Machine-learning estimates, not calculations

At the ML-r²SCAN+rVV10 level, Fm-3m Cu(100) on Fm-3m ScB12(111) shows a W_sep of 4.16 J/m2. At the ML-r²SCAN+rVV10 level, a film of hexagonal MnSb(10-11) on tetragonal TeO2(100) (remark: this method failed a lab check: work of separation) shows a W_sep of 1.21 J/m2. At the ML-r²SCAN+rVV10 level, a film of tetragonal MoO2(001) on SiO2(001) (I-42d) (remark: this method failed a lab check: work of separation) shows a W_sep of 3.45 J/m2. At the ML-r²SCAN+rVV10 level, R-3c Cr2O3(0001) on P212121 As2O5(110) shows a W_sep of 1.31 J/m2. At the ML-r²SCAN+rVV10 level, a film of orthorhombic CuTe(001) on hexagonal ZrNi3(10-10) shows a W_sep of 1.59 J/m2. According to ML-r²SCAN+rVV10, a film of rhombohedral Mo3Te4(10-11) on cubic TbZn(110) has a W_sep of 1.92 J/m2. At the ML-r²SCAN+rVV10 level, the interface between Au(001) and KMgF3(110) (cubic perovskite type) (remark: this method failed a lab check: a work of adhesion's change between two substrates) shows a W_sep of 0.45 J/m2. At the ML-r²SCAN+rVV10 level, a film of cubic Pb(111) on orthorhombic CaTi2O4(010) shows a W_sep of 1.29 J/m2. At the ML-r²SCAN+rVV10 level, a film of hexagonal Nb2AlC(0001) on cubic Fe4N(100) shows a W_sep of 5 J/m2. At the ML-r²SCAN+rVV10 level, a film of cubic HfN(100) on orthorhombic Zr3AlN(010) shows a W_sep of 2.69 J/m2. At the ML-r²SCAN+rVV10 level, the interface between CuZn(110) and CaO(110) (rock salt type) (remark: this method failed a lab check: a work of adhesion's change between two substrates) shows a W_sep of 1.41 J/m2. According to ML-r²SCAN+rVV10, a film of tetragonal Sr4P2O(001) on cubic Si(111) has a W_sep of 1.3 J/m2.